Values estimated by a neural network for possibly hypothetical materials (not simulated directly)

C7H8P2 in I-4, no. 82; ML-r²SCAN + SOC; r2SCAN gap with SOC: 3.7 eV
ScSbO3 in R-3, no. 148; ML-r²SCAN + SOC; r2SCAN gap with SOC: 3.1 eV
K3Ba10Na2As5O5 in P-1, no. 2; ML-r²SCAN + SOC; r2SCAN gap with SOC: 1.3 eV
lithium gallium rhodium sulfide Li4GaRh3S8 in R-3m, no. 166; ML-r²SCAN + SOC; r2SCAN gap with SOC: 1.2 eV
Cs3BaZn3SnAs5 in P-1; ML-r²SCAN + SOC; r2SCAN gap with SOC: 0.6 eV
RbBeF3 in P-1; ML-r²SCAN + SOC; r2SCAN gap with SOC: 8.1 eV
lithium silver thulium fluoride Li2AgTmF6 in P6_3/mmc, no. 194; ML-r²SCAN + SOC (remark: 4f levels left out); r2SCAN gap with SOC: 3.3 eV
K3Na2Hg5C10Br5N10 in P1, no. 1; ML-r²SCAN + SOC; r2SCAN gap with SOC: 2.8 eV
FrSc(SO4)2 in P-3, no. 147; ML-r²SCAN + SOC; r2SCAN gap with SOC: 5.2 eV
MgZn2Se3 in Imm2; ML-r²SCAN + SOC; r2SCAN gap with SOC: 2.2 eV
C10H6Zn2N4 in C2/c, no. 15; ML-r²SCAN + SOC; r2SCAN gap with SOC: 2.9 eV
C8H10Cl3PSc in P-1; ML-r²SCAN + SOC; r2SCAN gap with SOC: 3.6 eV
magnesium mercury selenide Mg2HgSe3 in Cmc2_1, no. 36; ML-r²SCAN + SOC; r2SCAN gap with SOC: 1.7 eV
Mo31SiS64 in P-6m2; ML-r²SCAN + SOC; r2SCAN gap with SOC: 0.7 eV
BaTi(VO4)2 in C2/m, no. 12; ML-r²SCAN + SOC; r2SCAN gap with SOC: 2.8 eV
barium lanthanum copper sulfide BaLaCuS3 in Pnma, no. 62; ML-r²SCAN + SOC; r2SCAN gap with SOC: 1.3 eV
Ti4H6N11NaO2 in C2/c, no. 15; ML-r²SCAN + SOC; r2SCAN gap with SOC: 1.7 eV
Bi6I4Br8O3 in C2/c, no. 15; ML-r²SCAN + SOC; r2SCAN gap with SOC: 1.6 eV
RbScCdBr6 in P1; ML-r²SCAN + SOC; r2SCAN gap with SOC: 3.4 eV
In2SbP in Cm; ML-r²SCAN + SOC; r2SCAN gap with SOC: 0.2 eV
rubidium palladium fluoride Rb2PdF4 in P4/mmm, no. 123; ML-r²SCAN + SOC; r2SCAN gap with SOC: 2.1 eV
Al2AsSe4 in R-3m, no. 166; ML-r²SCAN + SOC; r2SCAN gap with SOC: 1.0 eV
sodium scandium manganese sulfide Na3Sc7MnS13 in Ibam, no. 72; ML-r²SCAN + SOC; r2SCAN gap with SOC: 1.2 eV
MgSeO3 in Pnma, no. 62; ML-r²SCAN + SOC; r2SCAN gap with SOC: 4.7 eV